These calculated values have been blurred a little, so none is exact

approximate hybrid DFT (HSE06) predicts that Ca on Ga's site next to Ca on Ga's site in wurtzite GaN in P63mc has a pairing energy (energy released on pairing) for Ca_Ga (q = -1) + Ca_Ga (q = -1) → (Ca_Ga–Ca_Ga) (q = -2) of -0.37 eV.